Estimated by a model fitted to DFT

Formula	Theory	Remark	Work of separation W_sep [J/m²]
cubic SnF3(100) covered by cubic YPd3(100)	estimated r2SCAN+rVV10	this method failed a lab check: work of separation	2.58
La(001) on Ta2O5(100) (B-type pentoxide structure)	estimated r2SCAN+rVV10	this method failed a lab check: a work of adhesion's change between two substrates	1.89
orthorhombic V2MoO8(010) covered by monoclinic Ta2Te3(20-1)	estimated r2SCAN+rVV10	this method failed a lab check: work of separation	0.36
orthorhombic SrSnO3(010) covered by bcc Cr(100)	estimated r2SCAN+rVV10	this method failed a lab check: work of separation	2.72
Fm-3m YSe(100) on I4/mmm Cs2HgO2(001)	estimated r2SCAN+rVV10	this method failed a lab check: work of separation	0.3
ReO3-type UO3(110) covered by tetragonal AlGaAs2(100) [zincblende (110)]	estimated r2SCAN+rVV10	-	1.44
wurtzite-derived Zn2PN3(100) covered by cubic LaPt2(111)	estimated r2SCAN+rVV10	this method failed a lab check: work of separation	1.84
monoclinic NdSe2(100) covered by inverse perovskite Ti3InN(100)	estimated r2SCAN+rVV10	this method failed a lab check: work of separation	2.35